Estimates from a network trained on simulations for possibly hypothetical materials (not simulated directly).

[ML-HSE06 with spin–orbit coupling] In0.75Al0.25As/In0.5Ga0.5As heterojunction (substrate: InAs0.6875P0.3125(001)) (remark: this method failed a lab check): conduction-band offset (In0.5Ga0.5As minus In0.75Al0.25As) = -0.2 eV